About these data: all values are estimated by a machine-learned model of the named method and are neither calculated nor measured. Some random noise has been added.

The surrogate HSE06 hybrid DFT data give the binding energy (drop in energy from two distant neutral defects to one neutral pair) for the nearest-neighbour pair of Si occupying one Mo site and an added vanadium atom on top of the layer in single-layer MoTe<sub>2</sub> as about 2.9 eV.
If you need the relaxed separation work (lower of the values for leaving the impurity on the film or on the substrate) for Pb(111) in contact with B-terminated TaB<sub>2</sub>(0001) across an interface containing 5.4 N atoms per square nanometre (remark: this method has passed no lab check, and failed one on pairs that react), surrogate r2SCAN+rVV10 gives 1.5 J/m2.
The stepwise interstitial binding energy obtained with surrogate HSE06 hybrid DFT for the defect in diamond-cubic Ge made by adding interstitial Cl to the dopant-decorated vacancy Ga2V (remark: all defects neutral) is 4.0 eV.
The Eb (> 0 is attractive) for neutral pair from neutral constituents obtained with surrogate HSE06 hybrid DFT for Pd on Ge's site next to interstitial Ni in diamond-cubic Ge (Fd-3m) is 1.5 eV.
The value we adopt for the surrogate HSE06 hybrid DFT trap binding energy (last interstitial only, all species neutral, positive if trapped) of a single Li interstitial added to the vacancy-dopant cluster NV in diamond cubic Si is 2.2 eV.
In this work, the Eb (energy cost of separating the pair) for neutral pair from neutral constituents for interstitial titanium complexed with substitutional palladium (Ti_i–Pd_Ge) in diamond-cubic germanium (Fd-3m) at the surrogate HSE06 hybrid DFT level is 2.04 eV.
System: the S_Ge-Ru_i complex in diamond-cubic Ge; functional: surrogate HSE06 hybrid DFT; association energy (neutral defects, positive if bound): 1.4 eV.
Next is a single N interstitial placed at the ErLaO<sub>3</sub>-on-Si(001) interface (remark: an idealized interface; a learned potential made the glass), where surrogate r2SCAN meta-GGA puts the interface segregation energy (lowest-energy interface site minus semiconductor bulk site) at -2.03 eV.
Result for an extra H atom between lattice sites at the interface of SiGe(001) with an overlayer of Cr<sub>3</sub>Ge (remark: an idealized interface), surrogate r2SCAN meta-GGA level, interface segregation energy (referenced to the dopant inside the semiconductor, negative if the best interface site attracts it): about -1.5 eV.
Estimated relaxed work of separation (impurity left on the energetically preferred surface) for Bi(0001) deposited over 1 ML of C on WO<sub>3</sub>(-101) (remark: this method failed a lab check: a work of adhesion's change between two substrates) (surrogate r2SCAN+rVV10): 0.31 J/m2.
For Sn(100) on Li<sub>2</sub>O(111) with an amount of O equivalent to 2/3 ML between them (remark: not checked against measurements), the relaxed adhesion energy (work per area to split the interface, minimized over which surface keeps the impurity) expected from surrogate r2SCAN meta-GGA is 0.4 J/m2.
For the carbon–sulfur complex (C_i–S_i) in zincblende SiGe (F-43m, no. 216, chemically ordered alloy), the association energy (neutral pair from neutral constituents, positive means attraction) expected from surrogate HSE06 hybrid DFT is 2.2 eV.
